Learned estimates of DFT results for real and hypothetical materials

crystal; space group; case; functional; remark; result
NiAl(110) on an orthorhombic perovskite-structured SrHfO3(001) substrate; -; -; ML-r²SCAN+rVV10 with HSE06 band edges; -; electron injection barrier 1.93 eV
La2(Ge3H2O6)3·6H2O; R32, No. 155; -; ML-r²SCAN+rVV10; -; effective mass of a hole (m*h) 4.7 m0
Fr4Rb2ScSb3; P21/m, No. 11; -; ML-HSE06; -; estimated band gap 1.34 eV
YCr6P4; P-6m2; (10-11) surface; ML-r2SCAN; -; surface energy γ 1.60 J m⁻²
Li6O(SO4)2; P-1, No. 2; -; ML-HSE06; -; clamped-ion dielectric permittivity ε(∞) 2.21
Na4Ba(CN2)3; Im-3m, No. 229; -; ML-r2SCAN; -; clamped-ion dielectric permittivity ε(∞) 2.99
Pt6CaC8; P1, No. 1; -; ML-HSE06; -; estimated band gap 0.00 eV
a-HfO2–TlNb interface, with 4.5 interfacial O atoms per nm²; -; -; ML-r2SCAN; "a learned potential made the glass; this method failed a lab check"; effective work function (EWF) 4.46 eV
In(001) contact to ML phosphorene; -; -; ML-r²SCAN+rVV10 with HSE06 band edges; this method failed a lab check; electron injection barrier 0.35 eV
EuTaO4; C2/m, No. 12; -; an ML model of a calculation of effective masses (r²SCAN on HSE06's structure, without spin-orbit coupling); -; avg. mh* 5.1 m0
InxAl1−xAs (x = 0.1875)/InxAl1−xAs (x = 0.75) heterojunction, strained to InP (001); -; -; ML-HSE06 + spin-orbit coupling; this method failed a lab check; valence-band edge of In0.1875Al0.8125As above that of In0.75Al0.25As -0.27 eV
Sn9B2P6C6N10; R3; (11-20) surface; ML-r2SCAN; -; ionization energy 4.88 eV